Estimated by a model fitted to DFT

We ran ML-HSE06 on the In_O-V_In complex in bixbyite In2O3 and found that its binding energy (positive if they attract) (In_O(+1) + v_In(0) → In_O–v_In(+1)) is 6.51 eV.
We ran ML-predicted HSE06 on the Sb_Si-Ti_Si pair in 4H-SiC and found that its neutral binding energy is 0.61 eV.
We ran ML-HSE06 on a hafnium atom occupying a silicon site paired with silicon substituting for oxygen in α-quartz SiO2 and found that its fixed-charge binding energy (q = +4) is 3.54 eV.
When the Ge_B-H_i pair in bulk hexagonal BN is calculated with estimated HSE06, the binding energy (attraction positive) for Ge_B(-1) + H_i(-1) → Ge_B–H_i(-2) is -0.45 eV.
We ran estimated HSE06 on a complex of interstitial copper and interstitial iron in wurtzite ZnO and found that its reaction energy gain for Cu_i(+1) + Fe_i(0) → Cu_i–Fe_i(+1) is 0.27 eV.
When Cd on Mg's site next to Cl on O's site in rock-salt MgO is calculated with estimated HSE06, the energy lowering upon pairing, Cd_Mg(-1) + Cl_O(+1) → Cd_Mg–Cl_O(0) is 0.88 eV.
We ran ML-estimated HSE06 on Ga at a Si site paired with substitutional O on the Si sublattice in zinc-blende SiGe (F-43m) (an ordered alloy) and found that its charge-conserving binding energy for Ga_Si(-1) + O_Si(+1) → Ga_Si–O_Si(0) is 0.47 eV.
When the Hf-on-Be substitution and Cd at a site normally held by Be side by side in wurtzite BeO is calculated with ML-estimated HSE06, the energy released by the reaction Cd_Be(0) + Hf_Be(+2) → Cd_Be–Hf_Be(+2) is 0.08 eV.
When the nearest-neighbour configuration of a single Mn interstitial and a single Co interstitial in germanium is calculated with ML-HSE06, the reaction energy gain for Co_i(+1) + Mn_i(+1) → Co_i–Mn_i(+2) is 0.13 eV.
We ran ML-HSE06 on substitutional Zr on the Zn sublattice beside La on the Zn site in InGaZnO4 (P2/m) (an ordered alloy) and found that its complex binding energy with E_F at mid-gap is -0.41 eV.
When Ba on Hf's site next to N on O's site in HfZrO4 (Pc) (an ordered alloy) is calculated with ML-estimated HSE06, the binding energy (positive if they attract) (between neutral defects) is 2.28 eV.
When a complex of a Co_i interstitial and a Na_i interstitial in zinc-blende AlAs (F-43m) is calculated with surrogate HSE06, the defect-pair binding energy for Co_i(+1) + Na_i(+1) → Co_i–Na_i(+2) is -0.26 eV.
When a nearest-neighbor pair of a Co_i interstitial and scandium replacing a zirconium atom in monoclinic ZrO2 (P21/c) is calculated with ML-predicted HSE06, the binding energy (positive if they attract) (Sc_Zr(0) + Co_i(+3) → Sc_Zr–Co_i(+3)) is 0.55 eV.
When a complex of C in place of one Ga atom and a Sn_Ga substitution in β-Ga2O3 is calculated with surrogate HSE06, the binding energy (positive if they attract) (C_Ga(+1) + Sn_Ga(+1) → C_Ga–Sn_Ga(+2)) is -0.12 eV.
When F on O's site next to Y on Si's site in HfSiO4 (I41/amd) is calculated with surrogate HSE06, the reaction energy gain for F_O(+1) + Y_Si(0) → F_O–Y_Si(+1) is 1.03 eV.
We ran ML-HSE06 on interstitial Co next to interstitial Si in diamond cubic Si (Fd-3m) and found that its energy gain upon Co_i(0) + Si_i(0) → Co_i–Si_i(0) is 1.56 eV.
When In on Al's site next to interstitial Co in α-Al2O3 is calculated with ML-estimated HSE06, the binding energy (positive if they attract) (In_Al(0) + Co_i(+3) → In_Al–Co_i(+3)) is 0.13 eV.
When interstitial nickel beside interstitial chlorine in rutile GeO2 (P42/mnm) is calculated with estimated HSE06, the binding energy (positive if they attract) (Cl_i(-1) + Ni_i(+1) → Cl_i–Ni_i(0)) is 1.04 eV.
We ran surrogate HSE06 on substitutional Hf on the Al site with one Ta atom in place of a host Al atom as its nearest neighbour in rhombohedral LaAlO3 (R-3c) and found that its defect-pair binding energy for Hf_Al(+1) + Ta_Al(+1) → Hf_Al–Ta_Al(+2) is 0.05 eV.
We ran estimated HSE06 on the Pt_C-C_i complex in C (Fd-3m) and found that its binding energy for all-neutral constituents is 4.2 eV.
We ran surrogate HSE06 on the Nb_Ga-Si_N pair in hexagonal GaN and found that its binding energy (positive if they attract) (Nb_Ga(0) + Si_N(-1) → Nb_Ga–Si_N(-1)) is 0.56 eV.
We ran ML-predicted HSE06 on Fe at an interstitial site immediately neighbouring the Al-on-Ga substitution in In0.5Ga0.5As, with In and Ga in alternate (001) planes (the real alloy is mostly random) and found that its equilibrium binding energy at mid-gap is 0.07 eV.
When substitutional Na on the Al sublattice next to Y replacing an Al atom in 2H-AlN is calculated with ML-predicted HSE06, the neutral binding energy is 0.21 eV.
When the first-neighbour pair formed by Sn on the Hf sublattice and the Mn interstitial in monoclinic HfO2 is calculated with ML-estimated HSE06, the energy released by the reaction Sn_Hf(-2) + Mn_i(-1) → Sn_Hf–Mn_i(-3) is -0.02 eV.